However they are worded, all statements below give machine-learned estimates of the named method's results, not calculations or measurements. Some random noise has been added.

The ML-predicted r2SCAN functional places the separation energy per unit area (after relaxation, impurity kept on the side that minimizes the energy) for a layer of Y(0001) on a substrate of ZrO2(001) (tetragonal zirconia structure) with 0.92 ML of Ti sandwiched between them (remark: not checked against measurements) at about 2.18 J/m².
The ML-predicted r2SCAN+rVV10 prediction for the work of separation after relaxation of anti-CdI2-type Ta2C(0001) coated with Li(110), with C at a dose of 7.4e14 cm^-2 at the boundary (remark: this method has passed no lab check, and failed one on pairs that react) is about 3.2 J/m2.
For Pd(001) on X2 oxyorthosilicate-type Y2SiO5(-111) with 5.3e14 atoms/cm² of B between them (remark: not checked against measurements), the ML-predicted r2SCAN relaxed adhesion energy (work per area to split the interface, minimized over which surface keeps the impurity) is 0.82 J/m².
Checked the ML-predicted r2SCAN relaxed work of separation for Sn(100) deposited over 12.6 H atoms per square nanometre on PdCoO2(01-12) (delafossite structure) (remark: not checked against measurements) and got 0.36 J/m2.
In the ML-predicted r2SCAN+rVV10 description of Co(0001) bonded to ZrO2(101) (tetragonal zirconia structure) with O at a coverage of 1/4 ML in between (remark: this method failed a lab check: a work of adhesion's change between two substrates), the film-substrate work of separation (including relaxation, with the impurity remaining on the surface where it is more stable) is 1.12 J/m².
For the Zn(0001)/anti-CdI2-type Ta2C(01-12) stack with H at 4.4 atoms per nm² between the layers (remark: not checked against measurements), the ML-predicted r2SCAN work of separation (relaxed, with the impurity staying on whichever surface gives the lower energy) is 2.0 J/m².
The relaxed work of separation (cost per unit area of detaching the film, with the impurity on the more favourable face) that ML-predicted r2SCAN+rVV10 assigns to the Bi(0001)/MgB-ended MgB2(10-14) (aluminium diboride structure) interface after the addition of 11.7 atoms/nm² of C (remark: this method has passed no lab check, and failed one on pairs that react) is about 0.5 J/m2.
ML-predicted r2SCAN+rVV10 relaxed work of adhesion for scheelite-type CaWO4(001) coated with Au(001), with Ti at a dose of 2.8e14 cm^-2 at the boundary (remark: this method failed a lab check: a work of adhesion's change between two substrates): 0.9 J/m2.
According to ML-predicted r2SCAN+rVV10, the interfacial work of separation (both surfaces relaxed, impurity retained by the one that binds it more strongly) for the Cr(110)/CrB-type NbB(111) boundary decorated with H at a coverage of 0.20 ML (remark: this method has passed no lab check, and failed one on pairs that react) equals 3.8 J/m².
Our ML-predicted r2SCAN estimate of the work of adhesion (energy per area to part the interface into relaxed surfaces, leaving the impurity where the energy is lower) for the Sb(0001)-on-Ti-ended 211 MAX-type Ti2SnC(0001) interface carrying F at a dose of 5.8e14 cm^-2 (remark: not checked against measurements) is 0.7 J/m2.
Property: work of adhesion (energy per area to part the interface into relaxed surfaces, leaving the impurity where the energy is lower); system: the Cu(001)/wurtzite-type ZnO(10-10) boundary decorated with B at 1/3 monolayer coverage (remark: this method failed a lab check: a work of adhesion's change between two substrates); ML-predicted r2SCAN+rVV10 value: about 2.59 J/m².
Based on ML-predicted r2SCAN+rVV10, the work of separation (relaxed, with the impurity staying on whichever surface gives the lower energy) for the Ag(001)-on-CaF2(111) (fluorite structure) interface carrying Cl at 9.0 atoms per nm² (remark: this method failed a lab check: a work of adhesion's change between two substrates) is estimated at about 0.3 J/m².
With the ML-predicted r2SCAN+rVV10 functional, the relaxed work of separation (cost per unit area of detaching the film, with the impurity on the more favourable face) for the In(101)/Mo-ended SrMoO3(001) (cubic perovskite structure) boundary decorated with B at an areal density of 5.1 nm^-2 (remark: this method has passed no lab check, and failed one on pairs that react) works out to 1.2 J/m2.
